Machine-learning estimates, not calculations

Q: What does ML-predicted r2SCAN+rVV10 give for cubic SrCl2(110) on a tetragonal ZnSnAs2(110) substrate?
A: The interfacial work of separation is 0.34 J/m².

Task: estimate the ML-predicted r2SCAN+rVV10 result for CoAl(110) bonded to Nb2O5(111) (remark: this method failed a lab check: a work of adhesion's change between two substrates).
Answer: interfacial work of separation 1.35 J/m²

Task: estimate the ML-predicted r2SCAN+rVV10 result for Pmn21 Te2SO7(010) on P4/nmm ThOTe(001).
Answer: interfacial work of separation 0.2 J/m²

Task: estimate the ML-predicted r2SCAN+rVV10 result for P4/mmm TiAl(101) on P213 PdGa(100).
Answer: interfacial work of separation 3.05 J/m²

Q: What does ML-predicted r2SCAN+rVV10 give for orthorhombic PdSi(011) on a FeB-type ZrGe(001) substrate?
A: The interfacial work of separation is 2.04 J/m².

Task: estimate the ML-predicted r2SCAN+rVV10 result for rhombohedral InF3(10-14) on a monoclinic SrBi2O4(100) substrate.
Answer: interfacial work of separation 0.41 J/m²

Q: What does ML-predicted r2SCAN+rVV10 give for R-3m HgIn(11-20) on Pm-3m SrHg(110)?
A: The interfacial work of separation is 1.41 J/m².

Task: estimate the ML-predicted r2SCAN+rVV10 result for tetragonal CrO2(100) on a tetragonal YPO4(100) substrate (remark: this method failed a lab check: work of separation).
Answer: interfacial work of separation 0.96 J/m²

Q: What does ML-predicted r2SCAN+rVV10 give for P213 RhSi(110) on Cmcm Pd3S(110)?
A: The interfacial work of separation is 3.34 J/m².

Q: What does ML-predicted r2SCAN+rVV10 give for tetragonal CoSn2(100) on a hexagonal Tm(10-11) substrate?
A: The interfacial work of separation is 2.9 J/m².

Task: estimate the ML-predicted r2SCAN+rVV10 result for cubic YPd3(100) on a cubic LaZn(110) substrate.
Answer: interfacial work of separation 3.24 J/m²

Task: estimate the ML-predicted r2SCAN+rVV10 result for orthorhombic InS(010) on a rhombohedral Sr2NI(10-14) substrate.
Answer: interfacial work of separation 0.94 J/m²

Q: What does ML-predicted r2SCAN+rVV10 give for tetragonal MoO2(001) on a tetragonal VNi3(001) substrate?
A: The interfacial work of separation is 3.91 J/m².

Q: What does ML-predicted r2SCAN+rVV10 give for P4/nmm InBi(001) on Immm Na2PtO2(001) (remark: this method failed a lab check: work of separation)?
A: The interfacial work of separation is 0.41 J/m².

Q: What does ML-predicted r2SCAN+rVV10 give for Cu(001) on N-ended Ti3AlN(111) (antiperovskite structure) (remark: this method has passed no lab check, and failed one on pairs that react)?
A: The interfacial work of separation is 2.84 J/m².

Q: What does ML-predicted r2SCAN+rVV10 give for bcc Cr(110) on an orthorhombic BaH2(100) substrate (remark: this method failed a lab check: work of separation)?
A: The interfacial work of separation is 1.53 J/m².

Task: estimate the ML-predicted r2SCAN+rVV10 result for CsCl-type PrCd(111) on a tetragonal Hf2Ge(112) substrate.
Answer: interfacial work of separation 2.87 J/m²

Task: estimate the ML-predicted r2SCAN+rVV10 result for tetragonal ZnSiAs2(100) on an orthorhombic CaZrO3(010) substrate.
Answer: interfacial work of separation 0.71 J/m²

Q: What does ML-predicted r2SCAN+rVV10 give for chalcopyrite AgAlTe2(103) on an antifluorite Li2O(111) substrate?
A: The interfacial work of separation is 0.27 J/m².

Task: estimate the ML-predicted r2SCAN+rVV10 result for tetragonal TiSb2(110) on an antifluorite Na2O(110) substrate (remark: this method failed a lab check: work of separation).
Answer: interfacial work of separation 0.97 J/m²

Q: What does ML-predicted r2SCAN+rVV10 give for chalcopyrite CuAlTe2(103) on a trigonal BaMg2Sb2(10-11) substrate?
A: The interfacial work of separation is 0.49 J/m².

Q: What does ML-predicted r2SCAN+rVV10 give for cubic RuAl(100) on a TaN(10-10) [P-62m] substrate?
A: The interfacial work of separation is 5.67 J/m².

Q: What does ML-predicted r2SCAN+rVV10 give for B2 TiRe(100) on a hexagonal V2AlC(10-10) substrate?
A: The interfacial work of separation is 3.34 J/m².

Task: estimate the ML-predicted r2SCAN+rVV10 result for P-3m1 Co2AlSi2(11-20) on P-4m2 Ga2AsP(100) [zincblende (110)] (remark: this method failed a lab check: work of separation).
Answer: interfacial work of separation 1.87 J/m²

Task: estimate the ML-predicted r2SCAN+rVV10 result for tetragonal Mo5Si3(101) on a rhombohedral IrF3(01-12) substrate (remark: this method failed a lab check: work of separation).
Answer: interfacial work of separation 2.93 J/m²

Q: What does ML-predicted r2SCAN+rVV10 give for triclinic HfZrO4(001) [baddeleyite (001)] on a tetragonal SmSF(001) substrate?
A: The interfacial work of separation is 0.93 J/m².

Task: estimate the ML-predicted r2SCAN+rVV10 result for fcc Pb(100) on a tetragonal TiH2(101) substrate.
Answer: interfacial work of separation 1 J/m²

Q: What does ML-predicted r2SCAN+rVV10 give for hexagonal C(0001) on a fcc Cu(100) substrate?
A: The interfacial work of separation is 0.49 J/m².

Q: What does ML-predicted r2SCAN+rVV10 give for Pnma Ni2Si(001) on P4/mmm MnAl(001)?
A: The interfacial work of separation is 4.11 J/m².

Task: estimate the ML-predicted r2SCAN+rVV10 result for Im-3m Cr(111) on Pm-3m TiRu(111).
Answer: interfacial work of separation 5.77 J/m²

Task: estimate the ML-predicted r2SCAN+rVV10 result for tetragonal CaO2(001) on a tetragonal KInTe2(110) substrate.
Answer: interfacial work of separation 0.53 J/m²

Task: estimate the ML-predicted r2SCAN+rVV10 result for defect chalcopyrite ZnIn2Se4(001) on a cubic MgAl2O4(100) substrate.
Answer: interfacial work of separation 1.07 J/m²